| crystal | method | interfacial energy σ [J/m²] |
|---|---|---|
| Ga on CdTe(110) | ML-r2SCAN | 0.56 |
| Zr2Cu on InAlAs2(110) | ML-r2SCAN | -0.56 |
| YIr2/3C-SiC(001) Schottky junction | ML-r2SCAN | 1.48 |
| Rh/AlN(0001) Schottky junction | ML-r2SCAN | 2.32 |
| La4Rh3 on AlGaN2(000-1) | ML-r2SCAN | 0.72 |
| ZrAl3 on AlGaN2(000-1) | ML-r2SCAN | 0.46 |
| Au5Sn/α-Ga2O3(0001) Schottky junction | ML-r2SCAN | 0.79 |
| CaGe on BeTe(001) | ML-r2SCAN | -0.71 |
| NbN/Ga2AsSb(110) Schottky junction | ML-r2SCAN | 0.65 |
| IrSi/AlAs(001) Schottky junction | ML-r2SCAN | 1.36 |
| Hf5Ga3 on c-BN(110) | ML-r2SCAN | 2.75 |
| BeCo/6H-SiC(0001) Schottky junction | ML-r2SCAN | 1.10 |